- orthorhombic Sr2Au3Al (Cmmm, No. 65): ML-r2SCAN imaginary part of the dielectric constant due to interband transitions at 2 eV 10.5
- orthorhombic Ti13VN3O3 (Cmcm, No. 63): ML-r2SCAN imaginary part of the dielectric constant due to interband transitions at 2 eV 21.4
- cubic Y12CrGa9Ge7 (Fm-3m, No. 225): ML-r2SCAN imaginary part of the dielectric constant due to interband transitions at 2 eV 20.7
- tetragonal CaRuCAu (P4/nmm, No. 129): ML-r2SCAN imaginary part of the dielectric constant due to interband transitions at 2 eV 12.9